Machine-learning estimates, not calculations

Formula, Symmetry, Case, Method, Remark, Result
wurtzite GaN, -, Cd_Ga-Zn_Ga pair, ML-HSE06, shallow levels aren't counted, energy of the 0/-1 transition above the valence band top 0.43 eV
silicon, -, Pt on the Si site beside a Pd_Si substitution, ML-HSE06, shallow levels aren't counted, transition level above valence band (+2/+1) 0.06 eV
rhombohedral LaAlO3, -, complex of Si in place of one La atom and Zn replacing a La atom, ML-HSE06, shallow levels aren't counted, position of the -2/-4 level above the VBM 5.11 eV
α-quartz SiO2, -, Cd replacing a Si atom next to the Si vacancy, surrogate HSE06, shallow levels aren't counted, transition level above valence band (-4/-6) 6.26 eV
HfZrO4, Pc, "1NN complex of a single Cu interstitial with one I atom in place of a host O atom, an ordered alloy", ML-estimated HSE06, shallow levels aren't counted, location of ε(0/-1) above the valence band edge 5.06 eV
wurtzite AlN, P63mc, complex of As substituting for Al and a Fe interstitial, surrogate HSE06, shallow levels aren't counted, transition level above valence band (+2/+1) 2.45 eV
3C-SiC, F-43m, Cl in place of one C atom paired with Sc substituting for Si, ML-HSE06, shallow levels aren't counted, thermodynamic charge transition level (+2/+1) from the valence band 1.92 eV
sapphire (Al2O3), -, P on the O sublattice directly beside a single N atom replacing O, ML-predicted HSE06, shallow levels aren't counted, location of ε(+1/0) above the valence band edge 3.13 eV